compound  space group  theory  reflectance (550 nm) [%]
YNb2Si2C  P4/mmm  ML-r²SCAN  50.7
Sr2ZnGa3  P-62m  ML-r²SCAN  52.5
LaGe2  Cmcm  ML-r²SCAN  46.5
Y₄AuHg₃  P4/mmm  ML-r²SCAN  45.0
La₈In₃Ga₉As₈  R-3  ML-r²SCAN  46.5
ZrInGaAgSb₂  P-42m  ML-r²SCAN  54.8
Mn₈Au₂In₃  Cmmm  ML-r²SCAN  51.1
La₂Zn₂In  P4/mbm  ML-r²SCAN  59.6
La₂IrAu  R-3m  ML-r²SCAN  48.4
Ni2Pd5  C2/c  ML-r²SCAN  66.4
Y6Ga3MoSe4S3  Cmcm  ML-r2SCAN+rVV10  33.8
ZrAuIn  P-6m2  ML-r²SCAN  50.7